Surrogate-model predictions

When ferroelectric orthorhombic HfO2(100) with a tetragonal MnIr(112) overlayer is calculated with ML-estimated r²SCAN+rVV10 (remark: this method failed a lab check: work of separation), the work of separation is 1.8 J/m².
When orthorhombic PdSi(101) with a CsCl-type YAg(111) overlayer is calculated with ML-estimated r²SCAN+rVV10, the work of separation is 2.5 J/m².
When Pbcn FeAl3Si2(001) on Immm V3B4(001) is calculated with ML-estimated r²SCAN+rVV10, the work of separation is 4.5 J/m².
We ran ML-estimated r²SCAN+rVV10 on TaN(11-20) (P-6m2) with a hexagonal VB2(10-12) overlayer and found that its work of separation is 3.8 J/m².
When the interface between Ba(110) and SnO(001) is calculated with ML-estimated r²SCAN+rVV10 (remark: this method failed a lab check: a work of adhesion's change between two substrates), the work of separation is 0.5 J/m².
We ran ML-estimated r²SCAN+rVV10 on orthorhombic Sb2S3(100) with an orthorhombic CoGe2(111) overlayer (remark: this method failed a lab check: work of separation) and found that its work of separation is 0.6 J/m².
We ran ML-estimated r²SCAN+rVV10 on hexagonal Ti2AlC(0001) with a hexagonal Tc(0001) overlayer and found that its work of separation is 5.2 J/m².
When tetragonal TiSb2(101) with a rhombohedral Pt2Te3(0001) overlayer is calculated with ML-estimated r²SCAN+rVV10, the work of separation is 0.7 J/m².
When Cmcm Zr3AlN(001) on I-4 Ti3Ge(110) is calculated with ML-estimated r²SCAN+rVV10, the work of separation is 2.9 J/m².
We ran ML-estimated r²SCAN+rVV10 on cubic BAs(100) with a tetragonal InBi(001) overlayer (remark: this method failed a lab check: work of separation) and found that its work of separation is 0.9 J/m².
When monoclinic MoO2(010) with a tetragonal ZrAl3(001) overlayer is calculated with ML-estimated r²SCAN+rVV10, the work of separation is 2.5 J/m².
We ran ML-estimated r²SCAN+rVV10 on hexagonal Ru(10-10) with a cubic YPt3(100) overlayer and found that its work of separation is 4.4 J/m².
We ran ML-estimated r²SCAN+rVV10 on cubic BP(110) with a cubic RhSi(100) overlayer (remark: this method failed a lab check: work of separation) and found that its work of separation is 2 J/m².
When orthorhombic IrSi(101) with a face-centered cubic Au(100) overlayer is calculated with ML-estimated r²SCAN+rVV10, the work of separation is 2.7 J/m².
We ran ML-estimated r²SCAN+rVV10 on tetragonal NbRu(101) with a 3C-Ag(111) overlayer and found that its work of separation is 2.9 J/m².
When TaN(10-11) (P-6m2) with an orthorhombic IrGe(101) overlayer is calculated with ML-estimated r²SCAN+rVV10, the work of separation is 4.2 J/m².
When Im-3m Li(100) on I4/m Nb5Te4(110) is calculated with ML-estimated r²SCAN+rVV10, the work of separation is 1.1 J/m².
We ran ML-estimated r²SCAN+rVV10 on P212121 BaGeO3(001) on Pmc21 InGaN2(110) [wurtzite (10-10)] and found that its work of separation is 1.5 J/m².
When orthorhombic NiGe(001) with a tetragonal Pt2Si(112) overlayer is calculated with ML-estimated r²SCAN+rVV10, the work of separation is 2.8 J/m².
When cubic TiN(100) with a rhombohedral Ni3Se2(10-11) overlayer is calculated with ML-estimated r²SCAN+rVV10, the work of separation is 1.3 J/m².
We ran ML-estimated r²SCAN+rVV10 on ilmenite-type CaSnO3(01-12) with a cubic NiAl(110) overlayer (remark: this method failed a lab check: work of separation) and found that its work of separation is 1.4 J/m².
We ran ML-estimated r²SCAN+rVV10 on Fm-3m YSe(100) on Fm-3m TbTe(100) and found that its work of separation is 0.6 J/m².
We ran ML-estimated r²SCAN+rVV10 on the interface between Ir(111) and Sn-terminated SrSnO3(010) (remark: this method failed a lab check: a work of adhesion's change between two substrates) and found that its work of separation is 2.1 J/m².
When hexagonal MoSe2(0001) with a hexagonal BaAg5(10-10) overlayer is calculated with ML-estimated r²SCAN+rVV10 (remark: this method failed a lab check: work of separation), the work of separation is 0.9 J/m².